Neural-network predictions (not first-principles results)

Task: estimate the ML-r²SCAN+rVV10 result for the KBr (100) (Fm-3m)/TaVO5 (100) (Pnma) interface (remark: this method failed a lab check).
Answer: work of interfacial separation 0.23 J/m^2

Task: estimate the ML-r²SCAN+rVV10 result for the CuAl2 (211) (I4/mcm)/CuGaS2 (101) (I-42d) interface (remark: this method failed a lab check).
Answer: work of interfacial separation 1.30 J/m^2

Task: estimate the ML-r²SCAN+rVV10 result for the BiOI (001) (P4/nmm)/PbBrF (001) (P4/nmm) interface (remark: this method failed a lab check).
Answer: work of interfacial separation 0.27 J/m^2

Q: What does ML-r²SCAN+rVV10 give for the CaO2H2 (0001) (P-3m1)/Ge (100) (Fd-3m) interface, lattice match 2 (remark: this method failed a lab check)?
A: The work of interfacial separation is 0.28 J/m^2.

Q: What does ML-r²SCAN+rVV10 give for the Mo (110) (Im-3m)/Fe3Al (100) (Fm-3m) interface (remark: this method failed a lab check)?
A: The work of interfacial separation is 4.77 J/m^2.

Q: What does ML-r²SCAN+rVV10 give for the TiS2 (0001) (P-3m1)/ZrS2 (0001) (P63/mmc) interface (remark: this method failed a lab check)?
A: The work of interfacial separation is 0.26 J/m^2.

Q: What does ML-r²SCAN+rVV10 give for the Mg (10-10) (P63/mmc)/SrO2 (001) (I4/mmm) interface (remark: this method failed a lab check)?
A: The work of interfacial separation is 6.11 J/m^2.

Task: estimate the ML-r²SCAN+rVV10 result for the ThSiO4 (100) (I41/amd)/ZnSnAs2 (100) (I-42d) interface, lattice match 3 (remark: this method failed a lab check).
Answer: work of interfacial separation 0.68 J/m^2

Q: What does ML-r²SCAN+rVV10 give for Pm-3m CsAu(110) on P42/mnm SnO2(100) (remark: this method failed a lab check)?
A: The work of interfacial separation is 0.79 J/m^2.

Q: What does ML-r²SCAN+rVV10 give for the HoTe (100) (Fm-3m)/HfSiS (001) (P4/nmm) interface (remark: this method failed a lab check)?
A: The work of interfacial separation is 0.81 J/m^2.

Q: What does ML-r²SCAN+rVV10 give for the Al (111) (Fm-3m)/Li3Sb (111) (Fm-3m) interface (remark: this method failed a lab check)?
A: The work of interfacial separation is 0.76 J/m^2.

Task: estimate the ML-r²SCAN+rVV10 result for the MgB2 (10-10) (P6/mmm)/CaCl2 (100) (Pnnm) interface, lattice match 4 (remark: this method failed a lab check).
Answer: work of interfacial separation 0.59 J/m^2

Task: estimate the ML-r²SCAN+rVV10 result for Cmcm Hf3AlN(001) on Fd-3m CaIr2(100) (remark: this method failed a lab check).
Answer: work of interfacial separation 4.24 J/m^2

Task: estimate the ML-r²SCAN+rVV10 result for Fd-3m LaRu2(111) on P63/mmc PdTe(10-11) (remark: this method failed a lab check).
Answer: work of interfacial separation 2.58 J/m^2

Task: estimate the ML-r²SCAN+rVV10 result for P63/mmc K3As(10-10) on I4/mmm BaO2(110) (remark: this method failed a lab check).
Answer: work of interfacial separation 0.42 J/m^2

Task: estimate the ML-r²SCAN+rVV10 result for I41/amd ScVO4(100) on P63mc ZnO(0001)A (remark: this method failed a lab check).
Answer: work of interfacial separation 1.47 J/m^2

Q: What does ML-r²SCAN+rVV10 give for the PbTiO3 (210) (P4mm)/BiTaO4 (010) (Pnna) interface (remark: this method failed a lab check)?
A: The work of interfacial separation is 1.26 J/m^2.

Task: estimate the ML-r²SCAN+rVV10 result for the ZnSe (110) (F-43m)/BaO (100) (Fm-3m) interface (remark: this method failed a lab check).
Answer: work of interfacial separation 0.47 J/m^2

Q: What does ML-r²SCAN+rVV10 give for P-1 In4Sn3O12(01-1) on P2/c ScTaO4(010) (remark: this method failed a lab check)?
A: The work of interfacial separation is 1.56 J/m^2.

Q: What does ML-r²SCAN+rVV10 give for the TaC (100) (Fm-3m)/CaF2 (111) (Fm-3m) interface (remark: this method failed a lab check)?
A: The work of interfacial separation is 0.70 J/m^2.

Q: What does ML-r²SCAN+rVV10 give for the Hf (0001) (P63/mmc)/AlGaAs2 (100) (P-4m2) [zincblende (110)] interface (remark: this method failed a lab check)?
A: The work of interfacial separation is 2.58 J/m^2.

Task: estimate the ML-r²SCAN+rVV10 result for P-3m1 CaCd2Sb2(10-11) on Pm-3n Nb3Au(100), fit 2 (remark: this method failed a lab check).
Answer: work of interfacial separation 2.07 J/m^2

Task: estimate the ML-r²SCAN+rVV10 result for the Pd (100) (Fm-3m)/YCo5 (10-10) (P6/mmm) interface (remark: this method failed a lab check).
Answer: work of interfacial separation 4.47 J/m^2

Task: estimate the ML-r²SCAN+rVV10 result for Pm-3m LaPb3(110) on Fm-3m PbS(110) (remark: this method failed a lab check).
Answer: work of interfacial separation 1.04 J/m^2